Surrogate-model predictions

crystal & space group & system & functional & result \\
\hline
indium gallium zinc oxide & No. 10 & Li$_{\mathrm{Zn}}$–Ag$_{\mathrm{In}}$ center, ordered alloy phase & ML-predicted DFT-HSE06 & pairing energy (Ag$_{\mathrm{In}}^{-}$ + Li$_{\mathrm{Zn}}^{-}$ → (Ag$_{\mathrm{In}}$-Li$_{\mathrm{Zn}}$)$^{2-}$, positive means attraction) -0.17 eV \\
zirconium(IV) silicate & No. 141 & Na$_{\mathrm{i}}$–Be$_{\mathrm{i}}$ center & surrogate DFT-HSE06 & pairing energy (Be$_{\mathrm{i}}^{0}$ + Na$_{\mathrm{i}}^{+}$ → (Be$_{\mathrm{i}}$-Na$_{\mathrm{i}}$)$^{+}$, positive means attraction) 0.43 eV \\
sinoite (disilicon dinitride oxide) & - & C$_{\mathrm{N}}$–Ag$_{\mathrm{Si}}$ center & ML-estimated DFT-HSE06 & pairing energy (neutral pair from neutral constituents, positive means attraction) 1.39 eV \\
m-zirconium oxide & - & Sn$_{\mathrm{Zr}}$–In$_{\mathrm{Zr}}$ center & surrogate DFT-HSE06 & pairing energy (neutral pair from neutral constituents, positive means attraction) 0.15 eV \\
gallium mononitride & - & Mo$_{\mathrm{Ga}}$–Mg$_{\mathrm{Ga}}$ center & ML-estimated DFT-HSE06 & pairing energy (Mg$_{\mathrm{Ga}}^{-}$ + Mo$_{\mathrm{Ga}}^{2+}$ → (Mg$_{\mathrm{Ga}}$-Mo$_{\mathrm{Ga}}$)$^{+}$, positive means attraction) 0.98 eV \\
4H-carborundum & No. 186 & P$_{\mathrm{Si}}$–Mg$_{\mathrm{C}}$ center & surrogate DFT-HSE06 & pairing energy (neutral pair from neutral constituents, positive means attraction) 3.41 eV \\
h-boron nitride & No. 194 & Ni$_{\mathrm{i}}$–Sc$_{\mathrm{B}}$ center & estimated DFT-HSE06 & pairing energy (Sc$_{\mathrm{B}}^{0}$ + Ni$_{\mathrm{i}}^{0}$ → (Sc$_{\mathrm{B}}$-Ni$_{\mathrm{i}}$)$^{0}$, positive means attraction) 1 eV \\
monoclinic hafnium dioxide & No. 14 & Cd$_{\mathrm{Hf}}$–Ca$_{\mathrm{Hf}}$ center & ML-estimated DFT-HSE06 & pairing energy (Ca$_{\mathrm{Hf}}^{2-}$ + Cd$_{\mathrm{Hf}}^{2-}$ → (Ca$_{\mathrm{Hf}}$-Cd$_{\mathrm{Hf}}$)$^{4-}$, positive means attraction) -0.71 eV \\